A fitted model's guesses for real and hypothetical materials:

[ML-r2SCAN] In7Mg3 (C2/m): bulk resistivity at room temperature = 13 micro-ohm cm
[ML-PBEsol] MgCo2In (Pmma): bulk resistivity at room temperature = 20 micro-ohm cm
[ML-r2SCAN] Ge2LaRu2 (I4/mmm): bulk resistivity at room temperature = 19 micro-ohm cm
[ML-r2SCAN] CaCuInPdY (Cmmm): bulk resistivity at room temperature = 26 micro-ohm cm
[ML-r2SCAN] Ba16Ir3N2Rh (C2/m): bulk resistivity at room temperature = 87 micro-ohm cm
[ML-r2SCAN] SeTi3 (Cmcm): bulk resistivity at room temperature = 90 micro-ohm cm
[ML-PBEsol] GeMn2 (P-62m): bulk resistivity at room temperature = 42 micro-ohm cm
[ML-r2SCAN] FeMoPtRh (R3): bulk resistivity at room temperature = 35 micro-ohm cm
[ML-r2SCAN] IrPtSr6 (Amm2): bulk resistivity at room temperature = 35 micro-ohm cm
[ML-r2SCAN] Hf6OSb2 (P63mc): bulk resistivity at room temperature = 130 micro-ohm cm
[ML-PBEsol+SOC] BaRu2 (Fd-3m): bulk resistivity at room temperature = 80 micro-ohm cm
[ML-r2SCAN] LuSi2 (Cmcm): bulk resistivity at room temperature = 17 micro-ohm cm
[ML-r2SCAN] LaNiGe2 (Cmcm): bulk resistivity at room temperature = 26 micro-ohm cm
[ML-r2SCAN] Nd (Fm-3m): bulk resistivity at room temperature = 39 micro-ohm cm
[ML-PBEsol+SOC] V6W5Ir (Immm): bulk resistivity at room temperature = 9 micro-ohm cm
[ML-r2SCAN] AgCaMg2PrY (R-3m): bulk resistivity at room temperature = 72 micro-ohm cm